Estimated by a model fitted to DFT

surrogate HSE06 predicts that the W-C pair (W_Si–C_i) in 4H-SiC in #186 (remark: shallow levels aren't counted) has a charge-state transition level (0/-) referenced to the VBM of 2.57 eV.

estimated HSE06 gives the Sn-Y pair (Sn_Zr–Y_Zr) in baddeleyite (ZrO2) (remark: shallow levels aren't counted) a charge-state transition level (-/3-) under the CBM of 0.83 eV.